Learned estimates of DFT results for real and hypothetical materials (not calculations)

Compound & Symmetry & Case & Method & Remark & Result \\
\hline
magnesium plutonium oxide (MgPuO$_4$) & P2$_1$/c & - & ML-r2SCAN+U & - & estimated band gap 1.11 eV \\
La$_2$Pd$_4$Sn$_3$ intermetallic & Cmce & - & ML-r2SCAN & - & plasma frequency 2.91 eV \\
Ir host with Se solute at T = 700 K & - & - & ML-r2SCAN & - & free energy of segregation to grain boundaries -1.38 eV \\
calcium strontium fluoride (CaSrF$_4$) & I4$_1$/a & (101) surface, from the bulk band edges & ML-r2SCAN & - & ionization energy 7.90 eV \\
Ni$_2$PO$_4$Br & P2$_1$/c & - & ML-r2SCAN+U & without LO-TO splitting & highest zone-center phonon 1170 cm⁻¹ \\
Li(110)/AlN(10$\bar{1}$0) interface & - & - & ML-r2SCAN+rVV10 with HSE06 band edges & - & electron barrier 2.55 eV \\
TlLuP2S6 & P21 & (101) surface & ML-r2SCAN & - & surface energy 0.19 J/m² \\
Ga(001) (Cmce)/Ba$_3$As$_{14}$(010) (P2$_1$/c) & - & - & ML-r2SCAN+rVV10 with HSE06 band edges & this method failed a lab check & electron barrier 0.76 eV \\
TaGa3 & Imma & (011) surface & ML-r2SCAN & - & work function 4.46 eV \\
interface of In$_{0.5}$Al$_{0.4375}$Ga$_{0.0625}$As with In$_{0.25}$Al$_{0.6875}$Ga$_{0.0625}$As, pseudomorphic on InP(001) & - & - & ML-HSE06 with spin–orbit coupling & this method failed a lab check & hole barrier from the first layer into the second 0.04 eV \\
sodium cadmium gold telluride (NaCdAuTe$_2$) & Pccm & H$_{i}$ & an ML model of the study of a defect (r2SCAN+rVV10, against HSE06's band edges) & further charges may be stable & defect's formation energy in mid-gap, under the growth that favours it 1.71 eV \\
interface of KTa$_x$Nb$_{1-x}$O$_3$ (x = 0.25) with CaZrO$_3$, pseudomorphic on KTaO$_3$(001) & - & - & an ML model of a dielectric-dependent hybrid with spin–orbit coupling & this method failed a lab check & electron barrier from the first layer into the second 2.74 eV \\
Al$_2$Mg$_{18}$Te$_4$Se$_{21}$ & I4$_1$/acd & - & ML-HSE06 & - & estimated band gap 1.65 eV \\
Hf$_{22}$P$_9$In$_5$Se$_{64}$ glass & - & - & ML-r2SCAN+rVV10 & a learned potential made the glass & density 6.47 g/cm³ \\
ZnGe$_4$O$_5$(001) & I4/m & - & ML-r2SCAN+U & - & ionization energy 5.11 eV \\
Hf$_2$Ge(211) (I4/mcm)/Li$_2$O(111) (Fm$\bar{3}$m) & - & - & ML-r2SCAN+rVV10 & this method failed a lab check & work of separation 0.80 J/m² \\
CsPbC$_2$O$_6$ & C2/c & - & ML-r2SCAN+U & - & estimated band gap 0.00 eV \\
LiAsI$_4$ & P2$_1$/c & - & ML-r2SCAN+rVV10 & - & shear modulus 8.2 GPa \\
lithium titanium nitride (Li$_2$Ti$_3$N$_4$) & R$\bar{3}$m & - & ML-r2SCAN & - & estimated band gap 0.00 eV \\
Ti5O4 & I4/m & (321) surface & ML-r2SCAN & - & adsorption energy of Cl by r2SCAN -2.73 eV \\
scandium oxide (Sc$_4$O) & I4$_1$/amd & - & ML-r2SCAN & - & phonon-limited resistivity at 300 K 88 μΩ cm \\
Y$_{32}$Ag$_{18}$Te$_{50}$ glass & - & - & ML-r2SCAN+rVV10 & a learned potential made the glass & formation energy -0.88 eV/atom \\
interface of Si$_{1-x}$Ge$_x$ (x = 0.84375) with Si$_{1-x}$Ge$_x$ (x = 0.8125), pseudomorphic on Ge(001) & - & - & ML-HSE06 with spin–orbit coupling & this method failed a lab check & hole barrier from the first layer into the second 0.02 eV \\
Cs$_4$Hf$_2$O$_2$Br$_{10}$ & Pnnm & - & ML-r2SCAN+rVV10 & - & formation energy -2.04 eV per atom \\